# Estimates from a network trained on simulations for possibly hypothetical materials (not calculations)

Within ML-HSE06, a (100) slab of indium fluoride (In2F3) in C2/m (from the bulk band edges) is found to have an ionisation energy of 5.03 eV. Ga4Zn2Y2Sb4Te5 in P-1 was studied in ML-r2SCAN+rVV10, where its isotopically pure average lattice thermal conductivity at 300 K (r2SCAN, BTE) equals 2.53 W m⁻¹ K⁻¹. Within ML-G0W0 with spin-orbit coupling, antimony trichloride in R-3c is found to have a predicted band-gap energy of 3.18 eV. Within ML-r2SCAN+rVV10, hexagonal Ni3N(0001)/InSe(0001) [P-6m2] (remark: this method failed a lab check) is found to have an interface separation energy of 1.18 J/m^2. The (20-21) surface of Ti6BeSb in P-6m2 was studied in ML-PBEsol, where its surface energy γ equals 1.89 J/m^2. cesium rubidium palladium sulfide (Cs6Rb4Pd5S5) in Ibca (temperature: 300) was studied in ML-r2SCAN, where its isotopically pure average lattice thermal conductivity at 300 K (r2SCAN, BTE) equals 0.35 W m⁻¹ K⁻¹. Within ML-r2SCAN+rVV10, tetragonal Ti5Se4(100)/tetragonal ZnGa2Se4(001) (remark: this method failed a lab check) is found to have an interface separation energy of 0.70 J/m^2. Zn2SeO3F2 in Pnma was studied in ML-r2SCAN, where its static dielectric constant equals 9.0. Within ML-r2SCAN, cesium perchlorate(110) surface in P4/nbm is found to have an ionisation energy of 7.22 eV. calcium ruthenium nickel silicide (CaRuNiSi) in F-43m was studied in ML-HSE06, where its predicted band-gap energy equals 0.00 eV. Within ML-r2SCAN, ZnO(000-1) contacted by Ta2AlC is found to have a γ_int of -3.30 J/m^2. bcc Nb(110)/hexagonal Hf5Al3N(10-10) was studied in ML-r2SCAN+rVV10 (remark: this method failed a lab check), where its interface separation energy equals 3.85 J/m^2.